# Predictions of a model fitted to DFT (not simulated directly)

Mn2ZnGeSe4 (Pmn21), at 300 K | ML-r2SCAN meta-GGA | isotopically pure lattice thermal conductivity 3.1 W/(m K)
Pnma PdSi(101) on F-43m SiC(100) | ML-r²SCAN+rVV10 with HSE06 band edges (remark: this method failed a lab check) | electron barrier 0.6 eV
Ga2 Pd1 Pt1 Sr1 (P4/nmm) | ML-r2SCAN meta-GGA | bulk modulus 97 GPa
a-Si$_{23}$As$_{20}$Sb$_{24}$Te$_{33}$ | ML-r²SCAN+rVV10 (remark: a learned potential made the glass) | Young's modulus 27 GPa
a-Ag$_{12}$Se$_{88}$ | ML-r2SCAN meta-GGA (remark: a learned potential made the glass) | static dielectric constant 15
Cu1 Pb1 S1 Se1 (P2$_1$) | ML-r²SCAN+rVV10 | energy of formation -0.4 eV per atom
LaThB4C2 (R-3m), (01-18) surface | ML-r2SCAN meta-GGA | surface energy 1.5 J/m²
amorphous 88.3SiO$_2$·11.7Y$_2$O$_3$ | an ML model of a learned potential | density 2.8 g/cm³